# Values estimated by a neural network for real and hypothetical materials

compound & space group & system & method & remark & result \\
\hline
MgGa2 on c-BN(001) & - & - & ML-r2SCAN with HSE06 band edges & this method failed a lab check & n-type SBH 3.03 eV \\
monoclinic CaTlF$_{5}$ & C2/c & F vacancy (VF) & ML-r2SCAN with HSE06 band edges & further charges may be stable & transition level ε(0/-) measured from the VBM 4.18 eV \\
KNb0.5Sb0.5O3/Ca0.5Pb0.5SnO3 on AgTaO3(001) & - & - & an ML model of a dielectric-dependent hybrid+SOC & this method failed a lab check & barrier height for holes going from the first layer to the second layer -1.18 eV \\
LaGdSb2O8 & I-4 & - & ML-r2SCAN & - & m$_{h}$* 5.9 m_e \\
CrAs3 & Pna21 & - & ML-GW (G0W0@HSE06) & - & estimated band gap 0.66 eV \\
Ti3Zr3N & P-3 & - & ML-r2SCAN & - & bulk modulus B 119 GPa \\
hexagonal CaCd$_{2}$Al$_{6}$O$_{12}$ & P$\bar{6}$ & - & ML-r2SCAN & - & bulk modulus B 203 GPa \\
hexagonal KSc(Ge$_{2}$O$_{4}$)$_{2}$·2H$_{2}$O & P6$_{2}$22 & - & ML-r2SCAN+rVV10 & - & m$_{h}$* 5.1 m_e \\
tetragonal Mg$_{2}$BaZnS$_{4}$ & I$\bar{4}$2m & - & ML-r2SCAN & - & conduction-band effective mass 0.39 m_e \\
monoclinic LiSnGaO$_{3}$ & P2$_{1}$/c & (001) slab & ML-r2SCAN & - & ionisation energy 5.34 eV \\
rhombohedral lanthanum(III) telluride & R$\bar{3}$m & (0001) slab & ML-r2SCAN+rVV10 & - & ionisation energy 6.38 eV \\
orthorhombic Bi$_{3}$Mn$_{4}$InO$_{14}$ & Pnc2 & - & ML-r2SCAN+U & - & enthalpy of formation -1.71 eV per atom \\